Estimated by a model fitted to DFT

Calculations on the Ca-Be pair (Ca_{In}–Be_{In}) in zinc blende indium phosphide with ML-estimated HSE06 yield an E_bind (positive means attraction) for Be_{In}^- + Ca_{In}^- + 2 h⁺ → (Be_{In}-Ca_{In})^0 of 0.31 eV. With ML-estimated HSE06, we obtain for Al on Si's site next to O on Si's site in diamond cubic Si [Fd-3m] an E_bind (positive means attraction) for Al_{Si}^- + O_{Si}^+ → (Al_{Si}-O_{Si})^0 of 1.72 eV. Calculations on the vacancy-Lu pair (V_{O}–Lu_{In}) in bixbyite indium oxide with estimated HSE06 yield an E_bind (positive means attraction) for Lu_{In}^0 + V_{O}^2+ → (Lu_{In}-V_{O})^2+ of -0.15 eV. Calculations on the O-Cr pair (O_{i}–Cr_{i}) in monoclinic hafnium oxide [P21/c] with ML-HSE06 yield an E_bind (positive means attraction) for Cr_{i}^3+ + O_{i}^0 → (Cr_{i}-O_{i})^3+ of 0.35 eV.